Estimates, from a fitted model

For each compound: ML-estimated band-gap energy [eV]; ML-estimated formation enthalpy per atom [eV/atom]; ML-estimated thermal conductivity [W/(m K)]
Dy4Ni(BiS5)2: 1.13 -1.5 0.9
La(AlTe2)3: 1.61 -0.9 0.8
In0.3Al0.8As0.7P0.2: 1.88 -0.51 4.9
EuZn2As1.94Sb0.06 (P-3m1): 1.05 -0.79 3.0
Na2Sn0.4Ge1.6Pb3Se8: 1.55 -0.61 0.39
Cs0.92Rb0.08Cl: 7.99 -2.3 0.69
Ti0.6Zr0.4O2: 3.55 -3.5 3.6
KBaF3 (Pm-3m): 10.01 -3.7 2.3
HoSI (Pmmn, no. 59): 3.58 -2.0 2.0
ZnIn2Te0.3Se3.7: 1.78 -0.69 2.1
Eu3MnAlS7: 1.53 -1.8 1.4
BiK4Sb5Se11: 1.20 -0.61 0.58
NaSbS1.95Se0.05: 1.67 -0.73 1.0
Sb2Se0.46S2.54: 1.47 -0.28 1.0
Sr2Li5YO6: 5.93 -2.7 2.5
Er0.9Ge0.1NiBi: 0.10 -0.67 2.6
SrIn2Se4: 2.38 -1.1 1.1
Zn0.57Mg0.43Ga2O4 (Fd-3m, no. 227): 4.74 -2.3 7.8
GaSb0.9As0.1: 0.65 -0.23 12
Ho3Cu2SbS8: 1.56 -1.4 1.0
cobaltic chloride: 2.27 -0.9 1.9
Cs3Bi2Br8.8Cl0.2: 2.60 -1.4 0.22
CuP5ON3H5Cl: 2.39 -0.46 2.1
CaH2Cl2O7: 7.66 -0.8 1.4
Cd0.96Zn0.04Cl2: 5.86 -1.4 1.6
Pb2AsSbSe5: 0.91 -0.34 0.49
Mn0.9Fe0.1O (Fm-3m, no. 225): 3.43 -2.0 4.6
Rb5Cl9: 3.19 -1.6 0.9
HgCr1.2Sb0.8Se4: 0.64 -0.46 0.75
Bi0.03InP0.97: 1.20 -0.33 21
Na2Hg3Br8: 3.15 -0.9 0.35
AgZn2AlSe4: 2.37 -0.78 1.4